Estimated by a model fitted to DFT

formula  method  remark  work of separation [J/m²]
PtSn (10-10)/CsICl2 (11-20) junction  ML-estimated r2SCAN+rVV10  this method failed a lab check: work of separation  0.34
NdZn (111)/Pt2Si3 (0001) junction  ML-estimated r2SCAN+rVV10  -  2.93
CuAu (101)–Pb-terminated PbTiO3 (100) interface  ML-estimated r2SCAN+rVV10  this method failed a lab check: a work of adhesion's change between two substrates  0.73
SrMg2Bi2 (0001)/BaSrTi2O6 (110) [perovskite (100)] junction  ML-estimated r2SCAN+rVV10  -  1.39
P6222 NbGe2(10-10) on P-3m1 Pr2O2Se(0001)  ML-estimated r2SCAN+rVV10  this method failed a lab check: work of separation  1.4
Cmc21 Sr2Nb2O7(010) on I-42d ZnGeAs2(110)  ML-estimated r2SCAN+rVV10  -  0.75
Nb2GaC (0001)/BiAlO3 (11-20) junction  ML-estimated r2SCAN+rVV10  this method failed a lab check: work of separation  3.82
LuRh2 (111)/Tc (10-11) junction  ML-estimated r2SCAN+rVV10  -  4.95
Pd2Ge (10-10)/VNi3 (001) junction  ML-estimated r2SCAN+rVV10  -  4.17
P63/mmc Hf2S(10-10) on I41/amd LuPO4(100)  ML-estimated r2SCAN+rVV10  this method failed a lab check: work of separation  1.04
NbFeSb (110)/Ba2In2O5 (100) junction  ML-estimated r2SCAN+rVV10  -  2.76
Fe4N (110)/AlB2-type YSi2 (10-10) junction  ML-estimated r2SCAN+rVV10  -  3.27
HfRu (100)/NbP (001) junction  ML-estimated r2SCAN+rVV10  -  5.88
PrH2 (111)/CsN3 (110) junction  ML-estimated r2SCAN+rVV10  this method failed a lab check: work of separation  0.07
I4/mmm Sr4As2O(001) on R-3c InBO3(10-14)  ML-estimated r2SCAN+rVV10  -  1.16
Pt (100)/Ta3Al2C (100) junction  ML-estimated r2SCAN+rVV10  -  5.74
Ir (001)–LaB6 (111) interface  ML-estimated r2SCAN+rVV10  this method has passed no lab check, and failed one on pairs that react  3.62
P4/nmm LaCuOS(001) on Aem2 Bi2TeO5(100)  ML-estimated r2SCAN+rVV10  -  0.97
Pnnm RuSb2(110) on F-43m NbRuSb(100)  ML-estimated r2SCAN+rVV10  -  1.81
Sc(0001) on TiB(210) (FeB structure)  ML-estimated r2SCAN+rVV10  this method has passed no lab check, and failed one on pairs that react  3.29
P6/mmm YbSi2(11-20) on Pm-3m LaPb3(100)  ML-estimated r2SCAN+rVV10  -  1.35
Pt (110)/Nb3Si2 (110) junction  ML-estimated r2SCAN+rVV10  -  6.09
Cmce Ga(001) on C2/m Ni3Sn4(20-1)  ML-estimated r2SCAN+rVV10  -  1.83
MnIr (112)/TiO2 (101) [I41/amd] junction  ML-estimated r2SCAN+rVV10  this method failed a lab check: work of separation  1.66
I41/amd HfSiO4(100) on P63/mmc TlInS2(0001)  ML-estimated r2SCAN+rVV10  -  0.3
Hf (10-10)/Ag (100) junction  ML-estimated r2SCAN+rVV10  -  2.82
P63/mmc Re(0001) on Fm-3m Ba2MgWO6(111)  ML-estimated r2SCAN+rVV10  this method failed a lab check: work of separation  1.56
LaZn5 (10-10)/IrO2 (110) junction  ML-estimated r2SCAN+rVV10  -  3.83
Rh2P (100)/Sc3InN (100) junction  ML-estimated r2SCAN+rVV10  -  4.2
ZrB2 (10-11)/LaGaO3 (100) junction  ML-estimated r2SCAN+rVV10  this method failed a lab check: work of separation  2.09
LaMg (110)/SrNb2O6 (010) junction  ML-estimated r2SCAN+rVV10  this method failed a lab check: work of separation  1.94
I-42d MgSiAs2(100) on I41/amd ThSiO4(110)  ML-estimated r2SCAN+rVV10  -  1.2